These notes report only estimates from a machine-learned model of what the named methods would give, not calculations or measurements. Some random noise has been added.

Turning to a substitutional Te atom at the buried interface of ditantalum silicide-covered silicon(001) (remark: an idealized interface), the ML-predicted r2SCAN meta-GGA bulk-to-interface segregation energy amounts to about -1.2 eV.
The ML-predicted HSE06 hybrid DFT complex binding energy (neutral pair from neutral constituents, positive = bound) for the Ag-Al pair (Ag$_\text{Si}$–Al$_\text{Si}$) in diamond cubic silicon (Fd$\bar{3}$m) is 0.65 eV.
Going by ML-predicted HSE06 hybrid DFT, the association energy (neutral pair from neutral constituents, positive means attraction) for a vacancy–Hf defect pair (Va(O)–Hf(i)) in ceria (ceric oxide) should be about 1.1 eV.
Density functional theory with ML-predicted r2SCAN meta-GGA puts the work of adhesion (energy per area to part the interface into relaxed surfaces, leaving the impurity where the energy is lower) for magnesium fluoride (101) coated with Pt3Sn(111), with 13.8 C atoms per square nanometre at the boundary (remark: not checked against measurements) at 0.0 J/m².
Our ML-predicted HSE06 hybrid DFT estimate of the attachment energy (one extra neutral interstitial joining a neutral cluster, positive if bound) for the complex formed when an extra Na atom between lattice sites joins the In4V complex in diamond-cubic Ge (Fd-3m) is about 0.9 eV.
Result for the a-Hf0.6Mg0.4O1.6/silicon(001) interface with Pd at an interstitial site (remark: an idealized interface; a learned potential made the glass), ML-predicted r2SCAN meta-GGA level, interfacial segregation energy: -0.4 eV.
In this work, the pairing energy (energy released on pairing) for neutral pair from neutral constituents for Cr on Si's site next to interstitial Mn in zinc-blende SiGe (F-43m, an ordered alloy) at the ML-predicted HSE06 hybrid DFT level is about 2.7 eV.
Q: What is the ML-predicted r2SCAN meta-GGA best-site segregation energy for an interstitial Ta atom at the junction of Ti2Pd and silicon(110) (remark: an idealized interface)? A: -3.5 eV.
Q: What is the ML-predicted r2SCAN meta-GGA segregation energy for the O_i defect at the interface of osmium dioxide on SiGe(001) (remark: an idealized interface)? A: about -1.3 eV.
The predicted association energy for neutral defects (positive if bound) for a W atom occupying a Ga lattice site adjacent to an As atom occupying an O lattice site in beta-Ga$_2$O$_3$, using ML-predicted HSE06 hybrid DFT, is -0.2 eV.
The ML-predicted r²SCAN+rVV10 impurity-modified work of separation for an interface holding 3.4e14 S atoms per square centimetre between AgMg(110) and baddeleyite-structured zirconia(111) (remark: this method failed a lab check: a work of adhesion's change between two substrates) is about 1.2 J/m².
The ML-predicted r2SCAN meta-GGA number for the interfacial work of separation (both surfaces relaxed, impurity retained by the one that binds it more strongly) of gold(111)/B-terminated rhenium diboride (0001) with H impurities at 2.0e14 cm⁻² between film and substrate (remark: not checked against measurements) is about 0.8 J/m².
The segregation energy per dopant atom for bismuth (arsenic type) on silicon(001) with a single Al interstitial at the interface (remark: an idealized interface), according to ML-predicted r2SCAN meta-GGA, is -1.7 eV.
ML-predicted HSE06 hybrid DFT puts the binding energy of the complex (neutral defects, energy cost of separating the pair) for interstitial Mo next to interstitial Nb in diamond-cubic Ge (Fd-3m) at 2.14 eV.
Evaluating the binding energy (positive if they attract) (between neutral defects) for Mo<sub>i</sub>–La<sub>Ge</sub> in Ge with ML-predicted HSE06 hybrid DFT gives 2.3 eV.
For the P_Si substitutional defect at the interface that silicon(110) forms with iron tetraboride (remark: an idealized interface), the segregation energy per atom (most stable interface position minus a position inside the semiconductor) expected from ML-predicted r2SCAN meta-GGA is about -1.5 eV.
The binding energy (positive if they attract) (between neutral defects) obtained with ML-predicted HSE06 hybrid DFT for interstitial C next to interstitial Mn in zinc-blende SiGe (F-43m, an ordered alloy) is 1.3 eV.
